Predictions of a model fitted to DFT for known or invented materials (not first-principles results)

crystal	space group	theory	negative of the ratio of the real to the imaginary part of the permittivity at 633 nm
triclinic CaIn6Al3	P1, #1	ML-r2SCAN meta-GGA	1.0
hexagonal SrPaAl3Zn4Cu6	P-6m2, #187	ML-r2SCAN meta-GGA	0.4
SrNiGe4	Cmcm	ML-r2SCAN meta-GGA	0.5
orthorhombic Y5In2Ga	Pbam, #55	ML-r2SCAN meta-GGA	0.2
orthorhombic Zn3Sn4	Fmmm, #69	ML-r2SCAN meta-GGA	1.9
SrInGa4	Immm	ML-r2SCAN meta-GGA	0.4
Ca2Ni3Sb	P63/mmc	ML-r2SCAN meta-GGA	0.2
triclinic Cr2GePd8Au3	P1, #1	ML-r2SCAN meta-GGA	0.3
hexagonal SmDy2InSn2Pd3	P-62m, #189	ML-r2SCAN meta-GGA	0.0
orthorhombic La4Ir3Cu	Pmm2, #25	ML-r2SCAN meta-GGA	0.0
orthorhombic Cd5Bi	Cmmm, #65	ML-r2SCAN meta-GGA	1.1
tetragonal LaCu4Ag8	I4/mmm, #139	ML-r2SCAN meta-GGA	1.4
GaCrTe	P4/nmm	ML-r2SCAN+rVV10	0.1
orthorhombic SrMgRhCu	Amm2, #38	ML-r2SCAN meta-GGA	0.3
tetragonal CaLaY2	P4/mmm, #123	ML-r2SCAN meta-GGA	0.4
ZrPd6In5	Cmmm	ML-r2SCAN meta-GGA	0.2
trigonal Ta7B2N6	P-3m1, #164	ML-r2SCAN meta-GGA	0.4
tetragonal MgCu4Au3	I4/mmm, #139	ML-r2SCAN meta-GGA	1.8
rhombohedral N2Zr2Ir3	R-3m, #166	ML-r2SCAN meta-GGA	0.0
tetragonal AcAl21Ga3Fe2Cu3	P-42m, #111	ML-r2SCAN meta-GGA	0.2
tetragonal La2IrZn3Al4	P-4m2, #115	ML-r2SCAN meta-GGA	0.2
cubic La6Cd23S	Fm-3m, #225	ML-r2SCAN meta-GGA	0.4
triclinic Zr6ScSbN7	P1, #1	ML-r2SCAN meta-GGA	0.7
rhombohedral Sr2Ca4Mg2Sc5FeSb8	R-3m, #166	ML-r2SCAN meta-GGA	0.0
triclinic Zr9Ti8In3C3N6	P1, #1	ML-r2SCAN meta-GGA	0.0
orthorhombic Zr3MgN	Cmcm, #63	ML-r2SCAN meta-GGA	0.0
TiMo3Pd4	Amm2	ML-r2SCAN meta-GGA	0.1
trigonal Sr2Mg3In4Sn4Au13	P312, #149	ML-r2SCAN meta-GGA	0.7
tetragonal V4NbNi3	P4/mmm, #123	ML-r2SCAN meta-GGA	0.1
tetragonal BaLaMg2Co	P4/mmm, #123	ML-r2SCAN meta-GGA	0.1
orthorhombic Si7Sb2AsRh2	Cmmm, #65	ML-r2SCAN meta-GGA	0.0
BaCaPd2In2	P-3m1	ML-r2SCAN meta-GGA	0.8